hexagonal PtZn (101̄0) in P6₃/mmc, no. 194 / ML-RPBE / adsorption energy of N by RPBE 1.81 eV
glassy S-Si (13 at.% Si, balance S) / ML-r²SCAN (remark: a learned potential made the glass) / static dielectric constant 4.53
Ba3Te2O9 in P63/mmc, K on Ba's site / ML-r²SCAN with HSE06 band edges (remark: further charges may be stable) / transition level above valence band (0/-1) 0.93 eV
rhombohedral NaLiPaInCl₇ in R3̄m, no. 166 / ML-HSE06, on the structure from r²SCAN+rVV10 / electronic permittivity in HSE06 2.91
trigonal LiAg₂GaF₆ in P3̄m1, no. 164, at 300 K / ML-r²SCAN / isotopically pure lattice thermal conductivity 1.21 W/(m K)
KOCl in P-1, (01-1) surface, from the bulk band edges / ML-r²SCAN / ionization energy 5.54 eV
glassy S-Se-Ge (19 at.% Se and 16 at.% Ge, balance S) / ML-HSE (remark: a learned potential made the glass) / estimated gap without tail states 2.94 eV
cubic Ba₄Bi₃FeO₁₂ (310) in Im3̄m, no. 229 / ML-r²SCAN / surface energy 0.72 J/m2